Estimates from a network trained on simulations for materials that may not exist (not calculations).

We ran ML-r2SCAN on amorphous 76ZnO–16SiO₂–8SnO₂ (mol%) (remark: a learned potential made the glass) and found that its static relative permittivity is 11.3.

We ran ML-r2SCAN on amorphous 75.6GeO₂–8.3In₂O₃–13.3SiO₂–2.8Lu₂O₃ (mol%) (remark: a learned potential made the glass) and found that its static relative permittivity is 7.7.

We ran ML-r2SCAN on amorphous Se63Pb19Zn18 oxide (remark: a learned potential made the glass) and found that its static relative permittivity is 11.9.

When amorphous 92SnO₂–8HfO₂ (mol%) is calculated with ML-r2SCAN (remark: a learned potential made the glass), the static relative permittivity is 15.0.

We ran ML-r2SCAN on amorphous 75SiO₂–18GeO₂–7TiO₂ (mol%) (remark: a learned potential made the glass) and found that its static relative permittivity is 4.36.

We ran ML-r2SCAN on a-B₀.₉₂Mg₀.₀₈O₀.₆₅₆N₀.₅₃₆ (remark: a learned potential made the glass) and found that its static relative permittivity is 4.97.

We ran ML-r2SCAN on a-Si₀.₈₇Y₀.₁₃O₁.₁₃₄N₀.₅₃₄ (remark: a learned potential made the glass) and found that its static relative permittivity is 7.05.

When a-Si₃₇H₃₁N₃₂ (2.139 g/cm3) is calculated with ML-r2SCAN (remark: a learned potential made the glass), the static relative permittivity is 6.46.